Output of a DFT surrogate for real and hypothetical materials (not first-principles results).

At the ML-r2SCAN+rVV10 level, amorphous Ge14S43Te43 (remark: a learned potential made the glass) shows a density ρ of 4.20 g/cm3.
According to ML-r2SCAN+rVV10 with HSE06 band edges, Fe_Sn in kesterite SnZnCuAgSe4 (remark: further charges may be stable) has a (0/−) charge transition level above the VBM of 0.27 eV.
According to ML-r2SCAN meta-GGA, BaNiGaO [P4/nmm] has a Drude plasma energy ħΩ_p of 3.56 eV.
At the ML-r2SCAN+rVV10 level, the Co8Th3CaSi4C4 (112) surface [Cmcm] shows a work function Φ of 3.71 eV.
At the ML-r2SCAN meta-GGA level, Y8Zn4B8Ir15Rh5 [P4/mbm] shows an estimated band gap of 0.00 eV.
According to ML-r2SCAN meta-GGA, the PtSrSi3 (001) surface [I4mm] has a work function Φ of 3.30 eV.
According to ML-r2SCAN meta-GGA, largely disordered Pt3Nb in contact with Al2O3, with 4.5 O/nm² at the interface (remark: a learned potential made the glass; this method failed a lab check) has an effective gate work function φm,eff of 5.47 eV.
According to ML-r2SCAN+rVV10, InRb3Br6 [P21/c] has a formation energy per atom of -1.64 eV per atom.
According to ML-r2SCANh, RuTiO4 [I41md] has an estimated band gap of 1.10 eV.
According to ML-r2SCAN meta-GGA, the interface between YIn3 and InAlP2 (110) has an interface energy of 0.30 J m⁻².
At the ML-r2SCAN+rVV10 level, Fm-3m YSb(100) on C2/m TiO(20-1) (remark: this method failed a lab check) shows an interface separation energy of 1.34 J m⁻².
According to ML-r2SCAN meta-GGA, ReGaZn2Tl3 [P4/mmm] has an estimated band gap of 0.00 eV.
At the ML-r2SCAN+rVV10 level, C15H15ClO6 [P21] shows an average electron effective mass of 10.2 m₀.
According to ML-r2SCANh, lanthanum lutetium oxide [Pnma] (remark: without LO-TO splitting) has a highest optical phonon frequency at Γ of 644 cm-1.
At the ML-r2SCAN meta-GGA level, Rh3Ga15Ti4Y2C15 [P41] shows a formation energy per atom of -0.28 eV per atom.
According to ML-r2SCAN+rVV10, CeTl3Se3 [P21/m] (T = 300 K) has a lattice thermal conductivity κ_pure of isotopically pure material of 0.59 W/mK.
According to ML-r2SCAN+rVV10 with HSE06 band edges, monolayer WSSe (Se side down) on an In (001) electrode (remark: this method failed a lab check) has a φBn of 0.84 eV.
According to an ML model of a dielectric-dependent hybrid + SOC, the junction between SrSn0.25Ti0.75O3 and LaAl0.25Sc0.75O3, coherently strained to (001)-oriented CaTiO3 (remark: this method failed a lab check) has a barrier height for electrons going from SrSn0.25Ti0.75O3 to LaAl0.25Sc0.75O3 of 2.64 eV.
According to ML-r2SCAN meta-GGA, PZT 60/40 [Cmm2] has an average electron effective mass of 1.35 m₀.
According to ML-r2SCAN+rVV10, Al-terminated Ti3AlC2 (0001) with a Pd (111) overlayer (remark: this method failed a lab check) has a work of interfacial separation per unit area of 4.60 J m⁻².
At the ML-HSE06 hybrid DFT level, PbLa2TeO8 [P-1] shows an estimated band gap of 3.07 eV.
At the ML-r2SCAN with hybrid band edges level, amorphous Ho0.9Mg0.1O1.45 on 4H-SiC (remark: a learned potential made the glass; this method failed a lab check; 4f levels left out) shows a CBO (Ho0.9Mg0.1O1.45 relative to 4H-SiC) of -0.17 eV.
According to ML-r2SCAN meta-GGA, the Li3YP2S8 (100) surface [C2/c] (from the bulk band edges) has a valence band maximum below the vacuum level of 6.18 eV.
According to ML-r2SCAN with HSE06's shift, amorphous Sb23Ge16Se47Si14 (remark: a learned potential made the glass; this method failed a lab check) has an estimated Tauc band gap of 1.01 eV.